Machine-learning estimates, not calculations

Formula & Space group & System & Method & Remark & Result \\
\hline
α-quartz SiO2 & P3221 & nearest-neighbor pair of a Sn_Si substitution and As in place of one O atom & ML-HSE06 & shallow levels aren't counted & ε(-1/-2) above the valence band maximum 7.68 eV \\
beta-Ga2O3 & C2/m & nearest-neighbour pair of Mo on the Ga sublattice and the V_Ga defect & surrogate HSE06 & - & stabilization energy of the pair in Mo_Ga(+2) + v_Ga(-2) → Mo_Ga–v_Ga(0) 2.97 eV \\
β-Si3N4 & P63/m & cadmium substituting for silicon beside carbon substituting for nitrogen & estimated HSE06 & - & neutral-state association energy 2.17 eV \\
HfZrO4 & Pc & K interstitial beside N in place of one O atom, an ordered alloy & ML-estimated HSE06 & - & binding energy for E_F pinned at mid-gap 0.31 eV \\
cuprite Cu2O & - & Be_i defect with Ca substituting for Cu as its nearest neighbour & ML-estimated HSE06 & - & equilibrium binding energy at mid-gap 0.19 eV \\
TiO2 & - & Mn interstitial in charge state 0, rutile & ML-r2SCAN & - & rate-limiting migration barrier 0.62 eV \\
zinc-blende SiGe & - & Co_i-Mn_i pair, an ordered alloy & ML-estimated HSE06 & shallow levels aren't counted & (+2/+1) level measured from the valence band maximum 0.48 eV \\
zinc-blende GaAs & - & Cu_Ga substitutional defect adjacent to Ag occupying one Ga site & ML-estimated HSE06 & - & binding energy when E_F lies at the conduction band's bottom -1.1 eV \\
rock-salt TiN & - & N-site Pd with an adjacent N vacancy & ML-r2SCAN & - & hopping barrier for long-range diffusion 3.35 eV \\
MgO & Fm-3m & Cl_int^-1, rock-salt & ML-predicted r2SCAN & - & migration energy 1.59 eV \\
monoclinic ZrO2 & - & single Cl interstitial as a nearest neighbour of S on the O sublattice & surrogate HSE06 & shallow levels aren't counted & +7/+5 charge-state transition energy above the VBM 0.74 eV \\
SnO2 & P42/mnm & interstitial palladium diffusion, rutile, charge +3 & estimated r2SCAN & - & diffusion barrier 0.78 eV \\
Si2N2O & - & +2 state of mobile interstitial Sn, orthorhombic & ML-HSE06 & - & migration enthalpy 0.91 eV \\
polar orthorhombic HfO2 & - & Cr at an interstitial site and substitutional N on the O site side by side & ML-HSE06 & - & binding energy (positive if they attract) (N_O(-1) + Cr_i(+1) → N_O–Cr_i(0)) 0.64 eV \\
diamond cubic Si & Fd-3m & nearest-neighbor pair of zinc at a silicon site and aluminum replacing a silicon atom & ML-estimated HSE06 & - & neutral complex dissociation energy 1.17 eV \\
zinc-blende ZnS & - & Mo in interstitial configuration, q = +1 & ML-r2SCAN & - & hopping barrier for long-range diffusion 0.95 eV \\